According to ML-r2SCAN shifted to the HSE06 gap, Rb3NiH5 (P4/mbm, no. 127) has a direct absorption coefficient at 589 nm of 0 per μm.

At the ML-r2SCAN+rVV10 shifted to the HSE06 gap level, Ca5PbBr12 (C2/m, no. 12) shows a direct absorption coefficient at 589 nm of 0 per μm.

At the ML-r2SCAN+rVV10 shifted to the HSE06 gap level, Cs3TlBi2S6 (C2/m, no. 12) shows a direct absorption coefficient at 589 nm of 0 per μm.

According to ML-r2SCAN shifted to the HSE06 gap, Zr2RuNiSb2 (I-42d, no. 122) has a direct absorption coefficient at 589 nm of 23 per μm.

At the ML-r2SCAN+U shifted to the HSE06 gap level, Rb3TlGa3FeF16 (Cm, no. 8) shows a direct absorption coefficient at 589 nm of 0 per μm.

According to ML-r2SCAN+U+rVV10 shifted to the HSE06 gap, NiTe2O6F2 (P-3) has a direct absorption coefficient at 589 nm of 0 per μm.

At the ML-r2SCAN+U shifted to the HSE06 gap level, BaCrAs2O7 (Cmc21, no. 36) shows a direct absorption coefficient at 589 nm of 0 per μm.

According to ML-r2SCAN+U shifted to the HSE06 gap, Ca7Cu17O24 (Pmm2) has a direct absorption coefficient at 589 nm of 0 per μm.